* ZrCAs in P4/nmm: ML-r2SCAN highest plasma frequency 6.04 eV
* MgNi2Al8 in Pbam: ML-r2SCAN highest plasma frequency 5.01 eV
* In₄Pd₄Mg₃ in Immm: ML-r2SCAN highest plasma frequency 5.90 eV
* Ti2IrPd5 in Pbam: ML-r2SCAN highest plasma frequency 3.48 eV
* Er₂Pt₂Ge₃ in Cmcm: ML-r2SCAN highest plasma frequency 3.27 eV
* Sr4NiAg2 in C2/m: ML-r2SCAN highest plasma frequency 3.03 eV
* BaSc₂Sb₂Rh₁₆ in R3̄m: ML-r2SCAN highest plasma frequency 3.65 eV
* Ga₄Zn₃LaCa₂ in P4̄m2: ML-r2SCAN highest plasma frequency 4.63 eV
* IrBi₂Au₈ in Cm: ML-r2SCAN highest plasma frequency 4.32 eV
* Zn₆AlV in Amm2: ML-r2SCAN highest plasma frequency 3.65 eV
* NiIn₄Sr₅ in P4/mmm: ML-r2SCAN highest plasma frequency 5.04 eV
* Rh₅PdCuZn₆La₁₁ in Imm2: ML-r2SCAN highest plasma frequency 2.62 eV